{"compound": "In0.1875Al0.8125P0.4375Sb0.5625/ZnTe0.5Se0.5 heterojunction, pseudomorphic on InP(001)", "method": "ML-HSE06 with spin–orbit coupling", "remark": "this method failed a lab check", "valence band step from ZnSe0.5Te0.5 to In0.1875Al0.8125P0.4375Sb0.5625 [eV]": 0.47}